# Learned estimates of DFT results for real and hypothetical materials (not simulated directly)

* Ti7MnAl24 in P4/mmm: ML-DFT-r2SCAN spontaneous magnetization 0.039 T
* Y4Te3S4 in C2/m: ML-r²SCAN and r²SCAN+rVV10 ω_LO,max 342 cm-1
* triclinic ZnCrO4 in P-1, 300 K: ML-DFT-r2SCAN heat-capacity-weighted anharmonic linewidth (% of frequency) 5.89
* PbAs2Nb2O9 in Cmc21, at 300 K: ML-DFT-r2SCAN phonon frequency below which 50% of the heat is carried 77.8 cm-1